{"compound": "BaMnMoO₆", "space_group": "P312, no. 149", "method": "ML-HSE06", "predicted bandgap [eV]": 3.20}
{"compound": "BaTi2SnO6", "space_group": "P1", "method": "ML-HSE06", "predicted bandgap [eV]": 2.67}